* Y2O2(O2) (space group P21/c): ML-r²SCAN electron effective mass 1.59 m_e
* K2CuAlF6 (space group I4/mmm): ML-r2SCAN+rVV10 electron effective mass 0.62 m_e
* CaNdSc3H4O9 (space group P2_1/m): ML-r2SCAN, without spin-orbit coupling, over all directions electron effective mass 1.86 m_e
* MoSb2O6 (space group C2/m): ML-r²SCAN electron effective mass 1.91 m_e